Values estimated by a neural network.

## trigonal BaZnO2(10-10)/cubic TiC(100) interface, coincidence cell 2
ML-r²SCAN+rVV10 results
remark: this method failed a lab check
work of separation: 1.65 J/m²

## cubic Na2S(111)/rhombohedral Sb(01-15) interface
ML-r²SCAN+rVV10 results
remark: this method failed a lab check
work of separation: 0.30 J/m²

## cubic TmAu(110)/m-LaVO4(001) interface
ML-r²SCAN+rVV10 results
remark: this method failed a lab check
work of separation: 1.82 J/m²

## γ-Mg2GeO4(110)/rhombohedral CdCN2(01-12) interface
ML-r²SCAN+rVV10 results
remark: this method failed a lab check
work of separation: 1.31 J/m²

## cubic NaBr(100)/tetragonal ZnCN2(110) interface
ML-r²SCAN+rVV10 results
remark: this method failed a lab check
work of separation: 0.32 J/m²

## α-CaF2(111)/tetragonal AlInP2(112) [zincblende (110)] interface
ML-r²SCAN+rVV10 results
remark: this method failed a lab check
work of separation: 0.84 J/m²

## cubic NaCl(100)/B1 KF(100) interface
ML-r²SCAN+rVV10 results
remark: this method failed a lab check
work of separation: 0.23 J/m²

## Mn5Si3-type Ti5Si3(10-10)/orthorhombic GeSe(001) interface
ML-r²SCAN+rVV10 results
remark: this method failed a lab check
work of separation: 2.74 J/m²